1. film of tetragonal ZnP₂ (001) on orthorhombic Rh₂O₃ (010): ML-r2SCAN+rVV10 (remark: this method failed a lab check) work of separation 2.08 J/m²
2. β-AlIn₀.₂₅Ga₀.₇₅O₃–β-In₀.₂₅Ga₁.₇₅O₃ heterointerface, coherently strained to (010)-oriented β-Ga₂O₃: an ML model of a dielectric-dependent hybrid+SOC (remark: this method failed a lab check) hole barrier from the first layer into the second -0.04 eV
3. Lu2Ni2O5 (P63/mmc): ML-r2SCAN predicted band gap 1.32 eV
4. TiCoCu4 (F-43m): ML-r2SCAN plasma frequency 2.96 eV
5. Y12Bi3SbO28 (C2/m): ML-PBE0 electronic permittivity 4.00
6. hexagonal Ir₃MnSc₂ (P6₃/mmc, hexagonal): ML-r2SCAN formation energy -0.84 eV per atom
7. TaMoN/Si (111) interface, with Ga segregation: ML-r2SCAN with HSE06 band edges (remark: this method failed a lab check) electron barrier 0.58 eV
8. tetragonal Zr₃SiO₈ (I-42m, tetragonal), substitutional Pt on the Si site: ML-r2SCAN with HSE06 band edges (remark: further charges may be stable) transition level above valence band (+1/0) 1.76 eV
9. TiSi2-type RuAl₂ (001)/monoclinic B₄C (010) interface: ML-r2SCAN+rVV10 with HSE06 band edges valence offset (film less substrate) 1.80 eV
10. In₀.₈₁₂₅Al₀.₁₈₇₅As₀.₃₇₅P₀.₆₂₅–InAs₀.₀₆₂₅P₀.₉₃₇₅ heterointerface, coherently strained to (110)-oriented InP: ML-HSE06+SOC (remark: this method failed a lab check) hole barrier from the first layer into the second 0.06 eV
11. non-crystalline P₅₈Si₂₆B₁₆: ML-r2SCAN (remark: a learned potential made the glass) formation energy -0.08 eV/atom
12. orthorhombic Sn₂GdO₅ (Pbam, orthorhombic): ML-r2SCAN+U shear modulus 59 GPa
13. monoclinic MnTe₆Cu₂ (C2/m, monoclinic): ML-r2SCAN plasma frequency 3.23 eV
14. monoclinic SiB₃Os₄Pd₄ (C2/m, monoclinic): ML-r2SCAN formation energy -0.16 eV per atom
15. cubic BiAuBaSr (F-43m, cubic): ML-r2SCAN and r2SCAN+rVV10 electronic permittivity 21.0
16. non-crystalline 51HfO₂–36ZrO₂–13SiO₂ (mol%): ML-r2SCAN with HSE06's shift (remark: a learned potential made the glass; this method failed a lab check) predicted Tauc gap 5.34 eV
17. non-crystalline 46Sc₂O₃–54CaO (mol%): ML-r2SCAN+rVV10 (remark: a learned potential made the glass) Young's modulus 106 GPa
18. rhombohedral Au₂PtAl₁₈Ba₃ (R3c, rhombohedral): ML-r2SCAN bulk modulus 73 GPa
19. triclinic C₂₂H₂₀N₆O₁₀Zn (P-1, triclinic): ML-r2SCAN+rVV10 mean electron effective mass 8.3 electron masses
20. film of grossite CaAl₄O₇ (110) on tetragonal InGaAs₂ (001) [zincblende (100)]: ML-r2SCAN+rVV10 (remark: this method failed a lab check) work of separation 1.27 J/m²
21. GdBiFe2O6 (P21/m), Bi and Fe on each other's sites, charge: 0: ML-r2SCAN energy to exchange two nearby atoms 2.32 eV
22. Yb3Si5 on c-BN(110): ML-r2SCAN with HSE06 band edges (remark: this method failed a lab check) electron barrier 2.18 eV
23. trigonal In₃Zn₂MgSe₃ (P3m1, trigonal): ML-r2SCAN+rVV10 predicted band gap 0.00 eV
24. Bi4Nb2O11 (P21/c): ML-r2SCAN+U shear modulus 47.5 GPa
25. orthorhombic AlCe₃S₆ (Cmc2₁, orthorhombic), at 300 K: ML-r2SCAN isotopically pure lattice thermal conductivity 2.39 W/(m K)
26. V₂H/ZnO (000-1) interface: ML-r2SCAN with HSE06 band edges (remark: this method failed a lab check) electron barrier 0.15 eV
27. RuGa/AlGaSb₂ (110) interface: ML-r2SCAN with HSE06 band edges (remark: this method failed a lab check) electron barrier 0.50 eV
28. Lu/3C-SiC (001) interface: ML-r2SCAN with HSE06 band edges (remark: this method failed a lab check) electron barrier 0.36 eV
29. triclinic CrBe₂As₃ (P-1, triclinic): ML-HSE06 predicted band gap 0.00 eV
30. monoclinic Cs₅SiBi₂P (P2₁/c, monoclinic), temperature: 300: ML-r2SCAN+rVV10 mean lattice thermal conductivity with one isotope of each element at 300 K by the Boltzmann equation in r2SCAN 0.266 W/(m K)
31. non-crystalline Nb₉₂N₅Ga₃ (ρ = 2.387 g/cm³): ML-r2SCAN+rVV10 (remark: a learned potential made the glass) formation energy 0.14 eV/atom
32. rhombohedral Ru₃RhZr₂ (R-3m, rhombohedral): ML-r2SCAN shear modulus 71 GPa